Estimates for ideal, clean interfaces

[ML-r2SCAN+rVV10] tetragonal Y₂BiO₂ (103)/cubic LaCd (100): work of separation = 1.62 J m-2
[ML-r2SCAN+rVV10] tetragonal CrO₂ (101)/orthorhombic Ca₂SnO₄ (111) (remark: this method failed a lab check: work of separation): work of separation = 1.66 J m-2
[ML-r2SCAN+rVV10] α2-Ti₃Al (0001)/hexagonal YCu₅ (101̄0): work of separation = 3.34 J m-2
[ML-r2SCAN+rVV10] Pm-3m TbMg(100) on C2/m Gd3BiO3(100) (remark: this method failed a lab check: work of separation): work of separation = 1.96 J m-2